| Formula | Method | Remark | Formation energy [eV/atom] |
|---|---|---|---|
| Se-Si-Ga glass (9 at.% Si and 6 at.% Ga, balance Se) | ML-r2SCAN+D3 | a learned potential made the glass | -0.12 |
| silicon magnesium scandium yttrium oxide glass (Si0.45Mg0.22Sc0.18Y0.15O1.615) | ML-r2SCAN | a learned potential made the glass | -3.21 |
| silicon magnesium titanium oxide glass (Si0.5Mg0.25Ti0.25O1.75) | ML-r2SCAN | a learned potential made the glass | -2.97 |
| amorphous Si62Al27Th11 oxynitride with 20% N | ML-r2SCAN | a learned potential made the glass | -2.58 |
| As-Se-Te glass (19 at.% Se and 11 at.% Te, balance As) | ML-r2SCAN+D3 | a learned potential made the glass | 0.08 |
| SiYAlON glass (22.1 at.% Si, 12 at.% Y, 6 at.% Al, 37.1 at.% O and 22.7 at.% N) | ML-r2SCAN | a learned potential made the glass | -2.46 |
| aluminum magnesium silicon oxide glass (Al0.43Mg0.29Si0.28O1.495) | ML-r2SCAN | a learned potential made the glass | -3.00 |
| AlSiON glass (30.4 at.% Al, 11.2 at.% Si, 39.1 at.% O and 19.3 at.% N) | ML-r2SCAN | a learned potential made the glass | -2.38 |
| silicon aluminum lanthanum oxide glass (Si0.47Al0.37La0.16O1.735) | ML-r2SCAN | a learned potential made the glass | -3.13 |
| Sb-Se-Si-Te glass (35 at.% Se, 21 at.% Si and 9 at.% Te, balance Sb) | ML-r2SCAN+D3 | a learned potential made the glass | -0.11 |
| silicon strontium tantalum oxide glass (Si0.47Sr0.35Ta0.18O1.74) | ML-r2SCAN | a learned potential made the glass | -3.10 |
| amorphous Sb20Ge14Te56S10 | ML-r2SCAN+D3 | a learned potential made the glass | -0.01 |
| Ga-Te-S glass (30 at.% Te and 13 at.% S, balance Ga) | ML-r2SCAN+D3 | a learned potential made the glass | -0.35 |
| S-Si-Ge glass (20 at.% Si and 4 at.% Ge, balance S) | ML-r2SCAN+D3 | a learned potential made the glass | -0.40 |
| Se-Te-Sb-Ge glass (32 at.% Te, 22 at.% Sb and 13 at.% Ge, balance Se) | ML-r2SCAN+D3 | a learned potential made the glass | -0.08 |
| S-Ge-Te glass (34 at.% Ge and 10 at.% Te, balance S) | ML-r2SCAN+D3 | a learned potential made the glass | -0.22 |
| amorphous Si57Sc20Ti15La8 oxide | ML-r2SCAN | a learned potential made the glass | -3.15 |
| strontium silicon yttrium oxide glass (Sr0.56Si0.35Y0.09O1.395) | ML-r2SCAN | a learned potential made the glass | -3.23 |
| Se-Ge-Si-Te glass (28 at.% Ge, 17 at.% Si and 14 at.% Te, balance Se) | ML-r2SCAN+D3 | a learned potential made the glass | -0.15 |
| magnesium aluminum silicon oxide glass (Mg0.64Al0.19Si0.17O1.265) | ML-r2SCAN | a learned potential made the glass | -2.92 |
| silicon aluminum strontium yttrium oxide glass (Si0.42Al0.34Sr0.18Y0.06O1.62) | ML-r2SCAN | a learned potential made the glass | -3.15 |
| SiAlTaON glass (22.7 at.% Si, 9.5 at.% Al, 5.7 at.% Ta, 38.5 at.% O and 23.6 at.% N) | ML-r2SCAN | a learned potential made the glass | -2.16 |
| silicon aluminum yttrium titanium oxide glass (Si0.51Al0.27Y0.17Ti0.05O1.78) | ML-r2SCAN | a learned potential made the glass | -3.13 |
| SiAlON glass (23.7 at.% Si, 13.9 at.% Al, 50.5 at.% O and 11.9 at.% N) | ML-r2SCAN | a learned potential made the glass | -2.56 |